However they are worded, all statements below give machine-learned estimates of the named method's results, not calculations or measurements. Some random noise has been added.

Q: What is the ML-r2SCAN meta-GGA interfacial segregation energy for In occupying one Si site located at the Si(001)/TaRh$_{3}$ boundary (remark: an idealized interface)? A: -1.34 eV.
The ML-HSE06 hybrid DFT value of the neutral-state binding energy for one P atom in place of a host Mo atom next to the H adatom in monolayer MoSe$_{2}$ is about 2.03 eV.
Entry for substitutional Mg on the Si site at an interface site in the Mo/Si(001) stack (remark: an idealized interface): ML-r2SCAN meta-GGA interfacial segregation energy = -2.3 eV.
According to ML-HSE06 hybrid DFT, the binding energy (positive if they attract) (between neutral defects) for the Sb-Mn pair (Sb_O–Mn_i) in beta-gallia equals 2.06 eV.
For a system consisting of W at an interstitial site next to Si-site Y in zinc-blende SiGe (F-43m, No. 216, ordered mixed crystal), the ML-HSE06 hybrid DFT pair binding energy (> 0 is attractive) for neutral defects is 2.1 eV.
If you need the segregation energy per dopant atom for a single F interstitial at the boundary between SiGe(001) and a film of ZrSi$_{2}$ (C49) (remark: an idealized interface), ML-r2SCAN meta-GGA gives -0.94 eV.
